Machine-learning estimates, not calculations

Formula; Functional; Remark; Work of separation [J/m²]
PdCu3(111) covered by NdHg(111); estimated r2SCAN+rVV10; -; 2.53
I4/mmm TiGa3(112) on P21/c LaTaO4(001); estimated r2SCAN+rVV10; this method failed a lab check: work of separation; 0.97
Pbcn FeAl3Si2(100) on R-3m RbYS2(10-14); estimated r2SCAN+rVV10; this method failed a lab check: work of separation; 0.55
ThGe(100) covered by Ta2B(211); estimated r2SCAN+rVV10; -; 3.15
ZnWO4(110) covered by NbPd3(101); estimated r2SCAN+rVV10; this method failed a lab check: work of separation; 2.83
NbB(010) covered by Os(0001); estimated r2SCAN+rVV10; -; 5.43
Im-3m W(110) on P21/m NbSe3(10-1); estimated r2SCAN+rVV10; -; 1.95
In(101) covered by Ti4O5(100); estimated r2SCAN+rVV10; -; 1.51